Estimated by a model fitted to DFT

estimated r2SCAN+rVV10 gives Pm-3m CoAl(111) on I4/m Nb5Se4(110) an interfacial work of separation of 2.41 J/m². estimated r2SCAN+rVV10 gives R-3m Sb(0001) on top of Cmcm CsCuO(010) (remark: this method failed a lab check: work of separation) an interfacial work of separation of 0.33 J/m². estimated r2SCAN+rVV10 predicts that Pm-3m CsBr(110) on top of I4/mmm Ba2ZnN2(001) has an interfacial work of separation of 0.42 J/m². estimated r2SCAN+rVV10 gives P42/n Ag4SiO4(110) on top of R-3 MgPdF6(01-12) an interfacial work of separation of 1.02 J/m². estimated r2SCAN+rVV10 gives P4/nmm PrOI(001) on top of Pna21 BiInO3(110) an interfacial work of separation of 0.22 J/m². estimated r2SCAN+rVV10 gives Fm-3m Ag(110) on top of Pnma Ir2Si(100) an interfacial work of separation of 2.8 J/m². estimated r2SCAN+rVV10 predicts that P21/m HfSe3(101) on top of Fd-3m Ge(100) has an interfacial work of separation of 0.81 J/m². estimated r2SCAN+rVV10 predicts that P63/mcm Y5Si3(10-10) on top of Fm-3m Ag(100) has an interfacial work of separation of 2.18 J/m². estimated r2SCAN+rVV10 predicts that Pbam Y4C5(010) on top of R-3 YI3(0001) (remark: this method failed a lab check: work of separation) has an interfacial work of separation of 0.46 J/m². estimated r2SCAN+rVV10 gives I4/mmm ZrAl3(001) on Pmn21 Te2SO7(010) (remark: this method failed a lab check: work of separation) an interfacial work of separation of 0.65 J/m². estimated r2SCAN+rVV10 predicts that Fm-3m HoTe(100) on top of P63/mmc LaSeF(10-12) (remark: this method failed a lab check: work of separation) has an interfacial work of separation of 1.01 J/m². estimated r2SCAN+rVV10 gives Pm-3m SrMg(110) on top of Pnma YFeO3(100) (remark: this method failed a lab check: work of separation) an interfacial work of separation of 1.97 J/m². estimated r2SCAN+rVV10 predicts that P3121 BaZnO2(0001) on top of P63/mmc MoSe2(0001) has an interfacial work of separation of 0.39 J/m². estimated r2SCAN+rVV10 predicts that Pm-3m LaPb3(111) on top of Fm-3m PtIn2(111) has an interfacial work of separation of 1.27 J/m². estimated r2SCAN+rVV10 gives C2/m TaSb2(20-1) on I4/m Ti5Te4(110) an interfacial work of separation of 1.02 J/m². estimated r2SCAN+rVV10 gives Fm-3m Ac(110) on top of P21/c MoO2(100) an interfacial work of separation of 2.18 J/m². estimated r2SCAN+rVV10 gives La(001)/TiO2-terminated SrTiO3(001) (remark: this method failed a lab check: a work of adhesion's change between two substrates) an interfacial work of separation of 2.6 J/m². estimated r2SCAN+rVV10 predicts that P4/mmm BaNb4O6(001) on P-62m SrAs(10-10) (remark: this method failed a lab check: work of separation) has an interfacial work of separation of 1.3 J/m². estimated r2SCAN+rVV10 predicts that Im-3m V(111) on top of Cmcm TiSi2(021) has an interfacial work of separation of 4.48 J/m². estimated r2SCAN+rVV10 gives Fd-3m YNi2(111) on top of P43212 SiO2(100) (remark: this method failed a lab check: work of separation) an interfacial work of separation of 3.72 J/m². estimated r2SCAN+rVV10 gives Fm-3m Pb(100) on P4/mmm K2PdCl4(201) (remark: this method failed a lab check: work of separation) an interfacial work of separation of 0.27 J/m². estimated r2SCAN+rVV10 predicts that R-3m PtTe(0001) on P21/m Zn3Mo2O9(001) (remark: this method failed a lab check: work of separation) has an interfacial work of separation of 0.3 J/m². estimated r2SCAN+rVV10 predicts that Fm-3m SnF3(111) on top of 4H SiC(0001)B has an interfacial work of separation of 1.83 J/m². estimated r2SCAN+rVV10 predicts that Pm-3m NdHg(111) on top of Pnma Sr2Ge(100) (remark: this method failed a lab check: work of separation) has an interfacial work of separation of 1.33 J/m². estimated r2SCAN+rVV10 gives Fm-3m Pt(110) on top of Pnma Sr3SiO(010) (remark: this method failed a lab check: work of separation) an interfacial work of separation of 2.57 J/m². estimated r2SCAN+rVV10 predicts that Cmcm BaPd(010) on top of Fm-3m LuS(100) has an interfacial work of separation of 0.61 J/m². estimated r2SCAN+rVV10 gives Fm-3m Rh(111) on top of Pm-3m MgPd(111) an interfacial work of separation of 3.35 J/m². estimated r2SCAN+rVV10 predicts that Pm-3m Fe4N(100) on top of P63mc MgTe(10-10) (remark: this method failed a lab check: work of separation) has an interfacial work of separation of 1.28 J/m². estimated r2SCAN+rVV10 gives Pm-3m Ni3Ge(110) on top of F-43m ZnTe(110) (remark: this method failed a lab check: work of separation) an interfacial work of separation of 2.18 J/m². estimated r2SCAN+rVV10 predicts that I4/mmm MoSi2(110) on top of I-42d CuPN2(100) (remark: this method failed a lab check: work of separation) has an interfacial work of separation of 2.88 J/m². estimated r2SCAN+rVV10 gives Cmcm ScGe(111) on P6/mmm ScB2(0001) an interfacial work of separation of 3.6 J/m². estimated r2SCAN+rVV10 predicts that R-3m NaTmS2(10-14) on top of Fd-3m Ge(110) has an interfacial work of separation of 0.68 J/m².